Approximate values from a learned model for possibly hypothetical materials (not calculations).

When ZnGa2Se4(001) covered by InN(11-20), fit 2 is calculated with ML-r²SCAN+rVV10 with HSE06 band edges, the valence band step from ZnGa2Se4 to InN is -0.01 eV.